A fitted model's guesses for known or invented materials (not first-principles results):

When Sn6Bi6H11IN4O (P21) is calculated with ML-r2SCAN+rVV10, the m*_DOS,h is 1.5 mₑ.
We ran ML-r2SCAN+U on Mn5Ti3O16 (Cm) and found that its m*_DOS,h is 9 mₑ.
When Sr2LaSbO6 (R-3) is calculated with ML-r2SCAN, the m*_DOS,h is 7 mₑ.
We ran ML-r2SCAN+rVV10 on NaLiZnTe2 (I-4m2) and found that its m*_DOS,h is 1.5 mₑ.
When picromerite (K2Mg(SO4)2·6H2O) is calculated with ML-r2SCAN, the m*_DOS,h is 18 mₑ.
We ran ML-r2SCAN+rVV10 on K13Ag2P5 (P63/mmc) and found that its m*_DOS,h is 10 mₑ.
When La2AsH3 (C2/m) is calculated with ML-r2SCAN, the m*_DOS,h is 1.6 mₑ.
When InTiMoO6 (P42nm) is calculated with ML-r2SCAN+U, the m*_DOS,h is 10 mₑ.
We ran ML-r2SCAN+rVV10 on Se10H7F2Ag3O (P-1) and found that its m*_DOS,h is 3.7 mₑ.
We ran ML-r2SCAN+rVV10 on C10H8As2O4 (P21) and found that its m*_DOS,h is 6 mₑ.
We ran ML-r2SCAN on Na2ZnS2O10 (C2/m) and found that its m*_DOS,h is 13 mₑ.
When Ca3Ta2O8 (Cmce) is calculated with ML-r2SCAN+U, the m*_DOS,h is 8 mₑ.
We ran ML-r2SCAN+rVV10 on C13H9N2O3WS (P-1) and found that its m*_DOS,h is 9 mₑ.
When Cd3MnCl8 (R-3m) is calculated with ML-r2SCAN+U+rVV10, the m*_DOS,h is 6 mₑ.
When LiCeMo2O8 (I-4) is calculated with ML-r2SCAN+U, the m*_DOS,h is 18 mₑ.
When C17H11BrN6 (Cc) is calculated with ML-r2SCAN+rVV10, the m*_DOS,h is 9 mₑ.
We ran ML-r2SCAN on Cs3NaTa2C2O11 (Cm) and found that its m*_DOS,h is 11 mₑ.
When K3Ag3As2 (R-3m) is calculated with ML-r2SCAN+rVV10, the m*_DOS,h is 2.2 mₑ.
When Sr2P2Se6 (P31c) is calculated with ML-r2SCAN+rVV10, the m*_DOS,h is 2.5 mₑ.
When Zr2ON2 (C2) is calculated with ML-r2SCAN, the m*_DOS,h is 3.4 mₑ.
We ran ML-r2SCAN+rVV10 on Na3AsS4 (Pnma) and found that its m*_DOS,h is 2.9 mₑ.
We ran ML-r2SCAN+rVV10 on K3Tb4AgO8 (P3m1) and found that its m*_DOS,h is 10 mₑ.
When SrMgNi(AsO4)2 (P-1) is calculated with ML-r2SCAN+U, the m*_DOS,h is 9 mₑ.
We ran ML-r2SCAN on CsZnF3 (Pm-3m) and found that its m*_DOS,h is 7 mₑ.